Values estimated by a neural network for real and hypothetical materials (not simulated directly):

Within ML-HSE06, As2 Ga4 P1 Sb1 (Cc, No. 9) is found to have a reflectance below the gap of 0.293.

Y4Ge3SnO14 (R-3m) was studied in ML-HSE06, where its reflectance below the gap equals 0.106.

Within ML-HSE06, the cadmium magnesium selenide CdMgSe2 (I-42d, No. 122) is found to have a reflectance below the gap of 0.146.

I6 O24 Pb3 S1 Sr3 (P2, No. 3) was studied in ML-r2SCAN and r2SCAN+rVV10, where its reflectance below the gap equals 0.101.

Within ML-HSE06, C6H6CuSb5 (Pmmn, No. 59) is found to have a reflectance below the gap of 0.221.

the cesium mercury telluride Cs2Hg3Te4 (Ibam, No. 72) was studied in ML-HSE06, where its reflectance below the gap equals 0.196.

As2 Cd1 F12 (P-1, No. 2) was studied in ML-r2SCAN+U+rVV10 and HSE06, where its reflectance below the gap equals 0.0326.

the potassium copper molybdenum sulfide KCuMoS4 (I-4, No. 82) was studied in ML-r2SCAN+U and PBEsol+U, where its reflectance below the gap equals 0.173.

Within ML-r2SCAN and r2SCAN+rVV10, Sr2BiAlSe5 (Cmc21) is found to have a reflectance below the gap of 0.207.

O5 Sb1 V1 (P212121, No. 19) was studied in ML-r²SCAN, where its reflectance below the gap equals 0.103.

Sc2PbCaO6 (C2/c) was studied in ML-r2SCAN+U and PBEsol+U, where its reflectance below the gap equals 0.130.

AgZnYF6 (Pma2) was studied in ML-HSE06, where its reflectance below the gap equals 0.0438.